Estimated by a model fitted to DFT

{"formula": "β-gallium oxide", "case": "interstitial vanadium diffusion, q = +5", "xc": "ML-r2SCAN", "migration barrier [eV]": 1.14}
{"formula": "tetragonal ZrO2", "case": "+3 state of Sb on interstitial sites", "xc": "ML-estimated r2SCAN", "kinetic barrier to long-range diffusion [eV]": 1.83}
{"formula": "monoclinic HfO2", "sg": "P21/c", "case": "interstitial Be next to interstitial N", "xc": "ML-HSE06", "binding energy for E_F pinned at the host's own trapped hole's level [eV]": -0.83}
{"formula": "cubic In2O3", "case": "O interstitial adjacent to Li substituting for In", "xc": "ML-HSE06", "remark": "shallow levels aren't counted", "0/-1 level, VBM-referenced [eV]": 1.91}
{"formula": "beta-Si3N4", "case": "Si at a site normally held by N with Mn on the Si sublattice as its nearest neighbour", "xc": "ML-HSE06", "remark": "shallow levels aren't counted", "location of ε(+3/+2) above the valence band edge [eV]": 0.65}
{"formula": "α-quartz SiO2", "case": "nearest-neighbour configuration of an extra Na atom between lattice sites and Li occupying one Si site", "xc": "estimated HSE06", "binding energy of the complex formed via Li_Si(-2) + Na_i(+1) → Li_Si–Na_i(-1) [eV]": 3.13}
{"formula": "h-BN", "sg": "P63/mmc", "case": "complex of Hf substituting for B and a single Be atom replacing B at nearest-neighbour separation", "xc": "ML-estimated HSE06", "binding energy for E_F pinned at the valence band's top [eV]": 0.9}
{"formula": "wurtzite GaN", "case": "diffusing Ta interstitials in the +5 charge state", "xc": "ML-r2SCAN", "rate-limiting migration barrier [eV]": 1.83}